Properties predicted by machine learning (not calculations).

We ran ML-r2SCAN on Ti7Ni7B6 in C2/m, monoclinic and found that its elastic constant C13 is 138 GPa.
When SrZn3As8Ir4 in R-3m, rhombohedral is calculated with ML-r2SCAN, the ε1 at 633 nm is 11.9.
We ran ML-optB86b-vdW on Ge2S3Cl2 in C2/m, monoclinic and found that its ρ is 2.75 g cm⁻³.
We ran ML-r2SCAN on RhAlSi in Pmn21, orthorhombic and found that its shear wave velocity is 3.51 km s⁻¹.